Learned estimates of DFT results for known or invented materials (not simulated directly)

When C1 Hf1 S1 Sc2 [C2/m, no. 12] is calculated with ML-DFT-r2SCAN, the free-carrier plasma frequency is 2.8 eV.
When Ba3 Ca1 Cu12 Ge4 [P-6m2, no. 187] is calculated with ML-r2SCAN+rVV10, the estimated E_gap is 0.0 eV.